* rhombohedral lanthanum magnesium antimonide LaMg3Sb3 in R-3, Sb–Mg exchange defect, charge: 0: ML-r²SCAN energy required to interchange two atoms on nearby lattice sites 3.66 eV
* cubic rubidium titanium oxide Rb4TiO4 in Fd-3m, at 300 K: ML-r²SCAN phonon thermal conductivity of the isotopically pure crystal 1.02 W m⁻¹ K⁻¹
* Pnma Ni2Ge(101) on Pbam Pb3O4(110): ML-r2SCAN+rVV10 with HSE06 band edges (remark: this method failed a lab check) n-SBH 0.30 eV
* junction between β-Al1.25In0.5Ga0.25O3 and β-In0.25Al0.75GaO3 on β-Ga2O3(001): an ML model of a dielectric-dependent hybrid+SOC (remark: this method failed a lab check) VBO (first layer relative to the second layer) -0.08 eV
* tetragonal sodium thallium nickel fluoride NaTlNiF6 in P4_2nm: ML-r²SCAN effective mass of a hole (m*_h) 17.3 m₀
* amorphous Si43Sn36Ga21 oxide: ML-r²SCAN (remark: a learned potential made the glass) static dielectric constant 8.3
* orthorhombic strontium copper chloride SrCuCl3 in Cmcm: ML-r2SCAN+rVV10 B_0 39.6 GPa
* amorphous As87Hf13 oxide: ML-r2SCAN+rVV10 (remark: a learned potential made the glass) modulus of elasticity in tension 51.2 GPa
* monoclinic tin titanium oxide SnTiO4 in P2/c, H interstitial: ML-HSE06 (remark: further charges may be stable) ε(+1/0) − E_v 3.81 eV
* InGaP2(110) contacted by ScCo: ML-r²SCAN interface energy -0.57 J m⁻²
* glassy 43.9Al2O3–34.5SrO–21.6SiO2 (mol%): an ML model of a learned potential density 3.20 g/cm^3
* Al0.125Ga0.875As0.375Sb0.625/AlP0.75Sb0.25 on Al0.625Ga0.375As(110): ML-HSE06+SOC (remark: this method failed a lab check) VBO (first layer relative to the second layer) 1.10 eV
* orthorhombic Rb2TiSn8Sb36Te3Pb29 in Pmm2: ML-HSE06 estimated VBM–CBM gap 0.20 eV
* tetragonal ZrAu4 intermetallic in I4/m: ML-r²SCAN estimated VBM–CBM gap 0.00 eV
* ML HfS2 in contact with Ru(10-10): ML-r2SCAN+rVV10 with HSE06 band edges (remark: this method failed a lab check) n-SBH 0.56 eV
* trigonal barium thorium hafnium oxide Ba24ThHf5O36 (10-10) in P-3: ML-r²SCAN ionisation energy 3.25 eV
* melt-quenched amorphous Fe60B22Ni18: ML-r²SCAN (remark: a learned potential made the glass; the modulus is about 15% above a fully relaxed glass's) modulus of elasticity in tension 171 GPa
* Ho2Al3 in Fdd2, (311) surface: ML-r²SCAN specific surface energy 1.36 J m⁻²
* β-AlIn0.25Ga0.75O3/β-Ga2O3 on β-Al0.5Ga1.5O3(010): an ML model of a dielectric-dependent hybrid+SOC (remark: this method failed a lab check) VBO (first layer relative to the second layer) -0.05 eV
* orthorhombic strontium yttrium bismuth selenide SrYBiSe4 in Pna2_1, neutral vacant Se site, Se-rich: ML-r²SCAN defect formation energy 2.39 eV
* orthorhombic OAgGa2 (211) in Pnma: ML-r²SCAN WF 4.32 eV
* rhombohedral Cu9Ag5 intermetallic in R-3m, (0001) face: ML-r²SCAN WF 4.50 eV
* tetragonal YNi15Pt4 intermetallic in P4/mmm, (103) face: ML-r²SCAN WF 4.39 eV
* rhombohedral LaB2C (01-12) in R-3m: ML-r²SCAN specific surface energy 1.28 J m⁻²
* Ni3ZrO2F6 in P-3m1: ML-r2SCAN+rVV10 effective mass of electrons 8.3 m₀
* orthorhombic Fe5Co6In intermetallic in Immm, (121) face: ML-r²SCAN r²SCAN adsorption energy of H -0.69 eV
* rhombohedral calcium ruthenium oxide Ca4RuO6 in R-3c, O vacancy (Va_O) diffusion, path: the easiest: ML-r2SCAN on a learned potential's paths migration barrier 1.11 eV
* tetragonal TiCrPdAu intermetallic in I-4m2: ML-r²SCAN B_0 152 GPa
* Ti2Pd on Si(001): ML-r²SCAN interface energy 0.02 J m⁻²
* P63/mmc CuAlO2(10-10) on Fd-3m Ge(111): ML-r2SCAN+rVV10 (remark: this method failed a lab check) ideal work of separation 0.87 J m⁻²
* orthorhombic yttrium scandium sulfide YScS3 (121) in Pnma, from the bulk band edges: ML-HSE06 ionisation energy 6.62 eV
* amorphous Nb51Se49 oxide: ML-r2SCAN+rVV10 (remark: a learned potential made the glass) modulus of elasticity in tension 52.0 GPa